According to ML-r²SCAN with HSE06 band edges, Pt₂Ga₃ on a Si(100) substrate (remark: this method failed a lab check) has a Schottky barrier to the conduction band of 0.70 eV.
According to ML-r²SCAN+rVV10, bilayer MoO2Cl2 (remark: this method failed a lab check) has a work of adhesion (Wad) of 0.199 J/m².
According to ML-r2SCAN, BaSrSeCl₂ in P3m1, trigonal has an E_form of -2.65 eV per atom.
According to ML-r²SCAN+rVV10 with HSE06 band edges, trigonal BaMg₂Sb₂(101̄1) on rhombohedral CuInO₂(011̄2) has a VBO (BaMg₂Sb₂ relative to CuInO₂) of 1.32 eV.
At the ML-r²SCAN+rVV10 level, anti-ThCr2Si2-type Gd₂BiO₂(101) on a scheelite-type CaZnF₄(112) substrate (remark: this method failed a lab check) shows an ideal work of separation (W_sep) of 1.34 J/m².
According to ML-HSE06, UTlIn₃Te₅Rh in Cmcm, orthorhombic has a predicted energy gap of 0.14 eV.
According to ML-r2SCAN, amorphous Y₂₈.₉Si₁₂.₄O₃₉.₉N₁₈.₈ (remark: a learned potential made the glass) has a form. energy of -2.85 eV per atom.
At the ML-RPBE level, the (110) surface of manganese phosphide (MnP) in Pm3̄m, cubic shows a RPBE-calculated oxygen adsorption energy ΔE_O* of 0.15 eV.